| Compound | Space group | Method | Estimated band gap [eV] |
|---|---|---|---|
| Ti4BN3 | Pm-3m | ML-HSE | 0.00 |